Estimated by a model fitted to DFT

NiS(02-21) [R3m] on YN(100) [Fm-3m] was studied in ML-predicted r2SCAN+rVV10 (remark: this method failed a lab check: work of separation), where its ideal work of separation (W_sep) equals 1.36 J/m².